Values estimated by a neural network for real and hypothetical materials (not simulated directly)

Task: estimate the ML-r²SCAN result for Al4BiIn2 (space group Cmmm).
Answer: luminous transmittance T_lum for a 10 nm thin film 10.7 %

Q: What does ML-r²SCAN give for Hf3CrFe3Ge9Rh2 (space group P3m1)?
A: The luminous transmittance T_lum for a 10 nm thin film is 21.3 %.

Q: What does ML-r2SCAN+rVV10 give for Sr2Rh3PdSb4 (space group P-4m2)?
A: The luminous transmittance T_lum for a 10 nm thin film is 49.1 %.

Task: estimate the ML-r²SCAN result for CaHo2MgSe4 (space group I4/mmm).
Answer: luminous transmittance T_lum for a 10 nm thin film 80.5 %

Task: estimate the ML-r²SCAN result for Mg3P2Zn4 (space group C2/m).
Answer: luminous transmittance T_lum for a 10 nm thin film 21.3 %

Task: estimate the ML-r²SCAN result for ordered Sr0.5Ca0.5Al2 (space group Immm).
Answer: luminous transmittance T_lum for a 10 nm thin film 26.5 %

Task: estimate the ML-r²SCAN result for Zr5Bi26Sb7Rh (space group Pna21).
Answer: luminous transmittance T_lum for a 10 nm thin film 14.3 %

Q: What does ML-r²SCAN give for Ho6ScSe8 (space group Fm-3m)?
A: The luminous transmittance T_lum for a 10 nm thin film is 83.9 %.

Task: estimate the ML-r²SCAN result for SrPtAl (space group P4/nmm).
Answer: luminous transmittance T_lum for a 10 nm thin film 35.0 %

Task: estimate the ML-r²SCAN result for Ag4Zr2Ga (space group Cmmm).
Answer: luminous transmittance T_lum for a 10 nm thin film 23.9 %

Q: What does ML-r²SCAN give for La3InC (space group Pm-3m)?
A: The luminous transmittance T_lum for a 10 nm thin film is 27.5 %.

Task: estimate the ML-r²SCAN result for Li2Mg2Ga (space group Cmcm).
Answer: luminous transmittance T_lum for a 10 nm thin film 18.9 %

Q: What does ML-r²SCAN give for Ba2InFePt2 (space group Pmmn)?
A: The luminous transmittance T_lum for a 10 nm thin film is 33.2 %.

Q: What does ML-r²SCAN give for Mg4RhAgAu2 (space group R-3m)?
A: The luminous transmittance T_lum for a 10 nm thin film is 27.6 %.

Task: estimate the ML-r²SCAN result for PdCu3Zn (space group R-3).
Answer: luminous transmittance T_lum for a 10 nm thin film 35.0 %

Q: What does ML-r²SCAN give for ordered Sr0.5Ca0.5Si2 (space group I41/amd)?
A: The luminous transmittance T_lum for a 10 nm thin film is 41.1 %.

Task: estimate the ML-r²SCAN result for Zr3OsAu2Ag3 (space group P-62m).
Answer: luminous transmittance T_lum for a 10 nm thin film 22.0 %

Task: estimate the ML-r²SCAN result for Nb3Ni3H3Ru3W4 (space group Ima2).
Answer: luminous transmittance T_lum for a 10 nm thin film 13.8 %

Q: What does ML-r²SCAN give for Pd5IrZn4 (space group P4/mmm)?
A: The luminous transmittance T_lum for a 10 nm thin film is 28.0 %.

Task: estimate the ML-r²SCAN result for HoTi5ZnSb4 (space group R-3m).
Answer: luminous transmittance T_lum for a 10 nm thin film 30.3 %

Task: estimate the ML-r2SCAN+rVV10 result for AuBi2 (space group Fm-3m).
Answer: luminous transmittance T_lum for a 10 nm thin film 15.5 %

Q: What does ML-r²SCAN give for Lu4TaAl16Co3Rh2 (space group P4/mmm)?
A: The luminous transmittance T_lum for a 10 nm thin film is 23.1 %.

Q: What does ML-r²SCAN give for La5InCo18Ir7 (space group P4/mmm)?
A: The luminous transmittance T_lum for a 10 nm thin film is 20.4 %.

Task: estimate the ML-r²SCAN result for Ba4InBi7Pb8 (space group P3m1).
Answer: luminous transmittance T_lum for a 10 nm thin film 19.2 %